Estimates, from a fitted model

For each compound: ML-estimated bandgap [eV]; ML-estimated thermal conductivity [W m⁻¹ K⁻¹]; ML-estimated formation enthalpy [eV/atom]
In₅RbS₈: 2.19, 1.41, -0.87
Ga₃K₃Si₇O₂₀: 6.67, 3.07, -2.87
CsTa2.76Nb0.24Se2O12 (P-3m1): 3.78, 1.77, -2.29
Sm8Sb2S15: 2.07, 0.81, -1.91
CuNdI₄ (P4/nbm): 2.60, 0.488, -1.21
EuRbSiTe₄: 1.22, 0.71, -1.00
Zr₃Cs₄Se₁₅: 1.79, 0.71, -1.16
Ta₃KSe₂O₁₂: 3.98, 2.12, -2.29
B₆Sb: 2.88, 47.7, -0.11
B₂NiMnO₆: 2.16, 8.7, -2.14
Zn₄Cs₁₀Ge₄S₁₇: 3.42, 0.85, -1.19
P₇O₅F₁₁: 6.63, 2.20, -2.27
Na₂Si₂CdS₆: 3.26, 1.21, -1.04
GaBi0.1As0.9: 0.82, 8.5, -0.36
CrAsSe3: 0.78, 1.97, -0.43
LiGa₀.₈In₀.₂Te₂: 1.91, 2.82, -0.70
K₀.₀₇Cs₁.₉₃AgBiBr₆: 2.14, 0.347, -1.26
Rb₀.₈Cs₀.₂Br: 6.77, 1.23, -2.04
In₀.₁Al₀.₉As₀.₁P₀.₉: 2.32, 13.5, -0.71
ZnO₀.₈₁S₀.₁₉: 2.90, 11.1, -1.65
BiCuAs₂Se₆: 0.93, 0.95, -0.19
NaScTe₀.₁Se₁.₉O₆: 5.12, 1.77, -1.93
K4CaGe3O9 (C2): 4.78, 1.70, -2.23
BeBaGeS₄: 3.53, 1.75, -1.34
Co₂Ti₃BaO₉: 2.13, 2.02, -2.82
TiAgNb₂S₁₀: 1.09, 1.21, -0.86
Bi₀.₀₄Pb₀.₉₆O: 2.26, 1.79, -1.13
TmSO₄Br: 5.95, 2.45, -2.38
Cr₂NaBO₈: 2.33, 2.93, -1.90
CoSb₁.₉₂P₀.₀₈ (Pnnm): 0.18, 4.98, -0.17
Rb₀.₃₈K₁.₆₂CuCl₂I₂: 1.48, 0.56, -1.36
Ba2Ge0.96Si0.04Se4 (P21/m): 2.23, 0.78, -1.55